CsPbAl5O9 (P21/c) by ML-HSE06 → predicted Eg (direct) 5.51 eV
Be2SeS (R3m) by ML-r2SCAN → predicted Eg (direct) 4.09 eV
Ho2STe2 (#71) by ML-HSE06 (remark: 4f levels left out) → predicted Eg (direct) 1.34 eV
indium(III) chloride (InCl3) (#12) by ML-HSE06 → predicted Eg (direct) 4.96 eV
ClHOTl2 (#141) by ML-r2SCAN → predicted Eg (direct) 2.34 eV
O4RhTa (#18) by ML-r2SCANh → predicted Eg (direct) 2.49 eV
C9H7ClN2 (#2) by ML-r2SCAN+rVV10 → predicted Eg (direct) 2.94 eV
C7H14N4OS (P-1) by ML-HSE06 → predicted Eg (direct) 4.09 eV
Hf2KN3 (#139) by ML-HSE06+D3 → predicted Eg (direct) 2.53 eV
GaLiMg2NaO12P3 (#45) by ML-HSE06 → predicted Eg (direct) 6.55 eV
La2MgSc4Mn2O13 (Fm-3m) by ML-r2SCAN+U → predicted Eg (direct) 0.88 eV
LaO2Si3 (#164) by ML-HSE06 → predicted Eg (direct) 1.25 eV